Task: estimate the ML-r²SCAN result for monoclinic Mg₂CdSe₃ (010) (Cc).
Answer: valence band maximum below the vacuum level 6.43 eV

Task: estimate the ML-r²SCAN result for trigonal Li₁₂PBrN₂Cl₂ (0001) (P3).
Answer: valence band maximum below the vacuum level 3.89 eV

Task: estimate the ML-r²SCAN result for tetragonal K₄SeO₅ (100) (P4₂/mnm).
Answer: valence band maximum below the vacuum level 3.40 eV

Task: estimate the ML-r²SCAN+rVV10 result for tetragonal ZnCdPt₈S₁₀ (001) (P-4n2).
Answer: valence band maximum below the vacuum level 5.31 eV